| Crystal | Space group | Case | Functional | WF [eV] |
|---|---|---|---|---|
| Zr2MnIn | P4/mmm | (221) surface | ML-r2SCAN | 3.81 |